Surrogate-model predictions

We ran ML-estimated r2SCAN+rVV10 on R-3m Al4C3(0001) on P4/mbm RbAlF4(100) and found that its work per unit area to separate the interface into two free surfaces is 0.49 J/m2. When a rhombohedral Zr3O(10-11)/orthorhombic Sr3P4(110) stack is calculated with ML-estimated r2SCAN+rVV10 (remark: this method failed a lab check: work of separation), the work per unit area to separate the interface into two free surfaces is 2.76 J/m2. When a trigonal Ge2Sb2Te5(0001)/cubic PbSe(111) stack is calculated with ML-estimated r2SCAN+rVV10, the work per unit area to separate the interface into two free surfaces is 0.35 J/m2. We ran ML-estimated r2SCAN+rVV10 on a hexagonal Zr5Si3(0001)/rhombohedral Pt3Te4(0001) stack and found that its work per unit area to separate the interface into two free surfaces is 2.04 J/m2. When a D03 LaMg3(111)/bcc K(110) stack is calculated with ML-estimated r2SCAN+rVV10, the work per unit area to separate the interface into two free surfaces is 0.65 J/m2. When a tetragonal CuAu(001)/cubic CsPbCl3(100) stack is calculated with ML-estimated r2SCAN+rVV10 (remark: this method failed a lab check: work of separation), the work per unit area to separate the interface into two free surfaces is 0.84 J/m2. When the interface between Sr(001) and ZrO2(110) (polar orthorhombic hafnia type) is calculated with ML-estimated r2SCAN+rVV10 (remark: this method failed a lab check: a work of adhesion's change between two substrates), the reversible work per unit area to separate the interface into two free surfaces is 1.21 J/m2. We ran ML-estimated r2SCAN+rVV10 on P63/mmc ZrNi3(0001) on C2/m NbAs2(10-1) and found that its work per unit area to separate the interface into two free surfaces is 2.63 J/m2.